Properties predicted by machine learning for known or invented materials.

Compound; Space group; System; Functional; Remark; Result
ZnSe (001) contacted by WIr3; -; -; ML-r²SCAN; -; interfacial energy 1.93 J/m^2
AgAuTe2Se2; P2/c; -; ML-r2SCAN+rVV10; -; plasma frequency 0.47 eV
Al6As4O15; C2/c; -; ML-r2SCAN+rVV10; without LO-TO splitting; highest optical phonon frequency at Γ 972 cm-1
Hf2ZrSi2; Cmmm; (201) surface; an ML model of the study of adsorption in HSE06+D4 (starting from r2SCAN's structures); -; HSE06-D4 adsorption energy of OH -2.56 eV